Formula; Space group; Case; Functional; Remark; Result
rhombohedral NbSn₃S₆Cl₃O₂₅; #146; -; ML-r2SCAN+rVV10; -; estimated band-gap energy 2.69 eV
β-Ga₁.₅In₀.₅O₃/β-Al₁.₂₅In₀.₅Ga₀.₂₅O₃ interface on a (001) β-Ga₂O₃ substrate; -; -; an ML model of a dielectric-dependent hybrid + SOC; this method failed a lab check; conduction band offset (β-Al₁.₂₅In₀.₅Ga₀.₂₅O₃ relative to β-In₀.₅Ga₁.₅O₃) 0.77 eV
Pt₃Cu/SiO₂ stack; -; -; ML-r2SCAN; a learned potential made the glass; unrelaxed work of adhesion 0.54 J m-2
Sr21BeSn2N16; C2/m; -; ML-r2SCAN; -; hole mass 3.9 m₀
Y16CuW7Te48; P1; -; ML-r2SCAN; -; formation energy -0.92 eV per atom
rock-salt KF(100)/hexagonal WSe₂(0001) stack; -; -; ML-r2SCAN+rVV10 with HSE06 band edges; -; valence band offset (KF relative to WSe₂) -2.94 eV
monoclinic CrN₂Se₂; #12; -; ML-r2SCAN+rVV10; -; formation energy -0.39 eV per atom
orthorhombic Y₁₂ZrZn₄Cu₉Au₂; #71; -; ML-r2SCAN; -; shear modulus of elasticity 33.3 GPa
cubic Ni₂Pd₃B; #212; -; ML-r2SCAN; -; shear modulus of elasticity 49 GPa
tetragonal PbMg₁₂; #139; neutral Pb monovacancy (V_Pb), Pb-rich conditions; ML-r2SCAN; -; E_f 1.36 eV
tetragonal Nb₃Ru₄Zn; #123; -; ML-r2SCAN; -; bulk modulus B 240 GPa
Pb(111) bonded to CaF₂(111); -; -; ML-r2SCAN+rVV10 with HSE06 band edges; -; n-type SBH 3.60 eV